formula & space group & system & method & remark & result \\
\hline
GaP0.1875As0.8125/Al0.625In0.375P heterojunction, strained to GaAs0.75P0.25 (001) & - & - & ML-HSE06 with spin–orbit coupling & this method failed a lab check & electron barrier from the first layer into the second -0.1 eV \\
Zr4Al4Si2Bi9 & P-3m1 & - & ML-DFT (PBEsol) & - & bulk modulus 44 GPa \\
a-Hf0.8Ta0.16La0.04O2.06 & - & - & ML-r²SCAN with HSE06's shift & a learned potential made the glass; this method failed a lab check & predicted Tauc gap 5.1 eV \\
cubic CdF2(110) on top of monoclinic Y2Si2O7(110) & - & - & ML-r²SCAN+rVV10 & this method failed a lab check & work of separation 1.5 J/m² \\
Co2P on 4H-SiC(0001) & - & - & ML-r²SCAN with HSE06 band edges & this method failed a lab check & electron barrier 1.3 eV \\
Zr4Cu2N & Fd-3m & - & ML-r2SCAN meta-GGA & - & energy of formation -0.7 eV/atom \\
orthorhombic Ba2SrGe2Si2Se & Ima2, #46 & (010) slab, from the bulk band edges & ML-HSE06 hybrid DFT & - & ionization energy 3.6 eV \\
hexagonal B7O3N5 & P-6m2, #187 & - & ML-r2SCAN meta-GGA & - & shear modulus 68 GPa \\
hexagonal Y3MnAlS7 & P6_3, #173 & (10-10) slab, from the bulk band edges & ML-r2SCAN meta-GGA & - & ionization energy 5.4 eV \\
Pd6AlBi & P4/mmm & - & ML-r2SCAN meta-GGA & - & predicted band gap 0.0 eV \\
trigonal PtSeS & P3m1, #156 & - & ML-r²SCAN and r²SCAN+rVV10 & - & electronic permittivity 19 \\
ScPdZnGa & F-43m & - & ML-r2SCAN meta-GGA & - & bulk modulus 117 GPa \\
β-SiB3(110)/cubic CaF2(111) heterojunction & - & - & ML-r²SCAN+rVV10 with HSE06 band edges & - & valence offset (film less substrate) 5.7 eV \\
orthorhombic Ca2SnFeO5 & Pnma, #62 & - & ML-HSE06 hybrid DFT & - & electronic permittivity 3.8 \\
rhombohedral Re6GaAs13 & R3m, #160 & vacant Re site (VRe), Δμ at the growth limit of lowest defect ΔHf & ML-r²SCAN+rVV10 with HSE06 band edges & further charges may be stable & formation energy with Fermi level in mid gap 2.4 eV \\
InSb0.375P0.625/InAs heterojunction, strained to AlSb (001) & - & - & ML-HSE06 with spin–orbit coupling & this method failed a lab check & electron barrier from the first layer into the second -0.4 eV \\
RbCrTi2O6 & I4/mcm & - & ML-r²SCAN+U & - & mean electron mass 3 m_e \\
tetragonal BaCa4LaFe6Pd2Pt2 & P4/nmm, #129 & - & ML-r2SCAN meta-GGA & - & energy of formation -0.3 eV/atom \\
orthorhombic NaSrZn3Si & Fmmm, #69 & (001) slab & ML-r2SCAN meta-GGA & - & work function 2.5 eV \\
Ba2As2TeO9 & R-3 & - & ML-r2SCAN meta-GGA & - & electronic permittivity 3.6 \\
tetragonal Mg3In3Ni4Ir3 & I4/mmm, #139 & - & ML-r2SCAN meta-GGA & - & predicted band gap 0.0 eV \\
hexagonal KNbMo2Si6N12 & P6_3/mcm, #193 & - & ML-r2SCAN meta-GGA & - & bulk modulus 107 GPa \\
monoclinic LiCaP & Pm, #6 & substitutional Gd on the Li site (GdLi) & ML-HSE06 hybrid DFT & further charges may be stable; 4f levels left out & transition level above valence band (0/-1) 1.9 eV \\
monoclinic Ba2CoSe4 & P2_1/m, #11 & - & ML-r²SCAN+rVV10 & - & predicted band gap 0.0 eV \\